{"compound": "Ba2CaSb2", "space_group": "No. 15", "method": "ML-HSE06 hybrid DFT", "predicted electronic band gap [eV]": 1.40}
{"compound": "F3K2O4SSc", "space_group": "No. 60", "method": "ML-HSE06 hybrid DFT", "predicted electronic band gap [eV]": 7.33}
{"compound": "La2O12Te3", "space_group": "No. 164", "method": "ML-HSE06 hybrid DFT", "predicted electronic band gap [eV]": 4.29}
{"compound": "AlSb2Zn", "space_group": "No. 122", "method": "ML-HSE06 hybrid DFT", "predicted electronic band gap [eV]": 0.00}
{"compound": "Cs8Nb2Al2ZnIn10Ni2", "space_group": "P21/c", "method": "ML-HSE06 hybrid DFT", "predicted electronic band gap [eV]": 0.70}
{"compound": "Ag2CdSiTe3S", "space_group": "Cm", "method": "ML-HSE06 hybrid DFT", "predicted electronic band gap [eV]": 1.25}
{"compound": "OPRa4Sb", "space_group": "No. 107", "method": "ML-HSE06 hybrid DFT", "predicted electronic band gap [eV]": 1.22}
{"compound": "CsO2Sb", "space_group": "No. 15", "method": "ML-HSE06 hybrid DFT", "predicted electronic band gap [eV]": 3.40}
{"compound": "Cd3AlAsTe2S", "space_group": "Pmm2", "method": "ML-DD-r²SCANH with spin-orbit coupling", "predicted electronic band gap [eV]": 1.48}
{"compound": "AuI2N12", "space_group": "P-1", "method": "ML-HSE06 hybrid DFT", "predicted electronic band gap [eV]": 1.55}
{"compound": "Bi3Fe4LaO12", "space_group": "No. 157", "method": "ML-HSE06 hybrid DFT", "predicted electronic band gap [eV]": 3.32}
{"compound": "Ge4Mg3O14V2", "space_group": "No. 143", "method": "ML-HSE06 hybrid DFT", "predicted electronic band gap [eV]": 3.06}
{"compound": "Ba6Lu3Tl3Cr3Te2O25", "space_group": "P-1", "method": "ML-HSE06 hybrid DFT", "predicted electronic band gap [eV]": 2.53}
{"compound": "AgCuIn2Se4", "space_group": "No. 121", "method": "ML-GW (G₀W₀@HSE06)", "predicted electronic band gap [eV]": 0.56}
{"compound": "Be3Se8Ta2", "space_group": "No. 88", "method": "ML-HSE06 hybrid DFT", "predicted electronic band gap [eV]": 1.13}
{"compound": "CuO8Ta3", "space_group": "No. 15", "method": "ML-HSE06 hybrid DFT", "predicted electronic band gap [eV]": 2.23}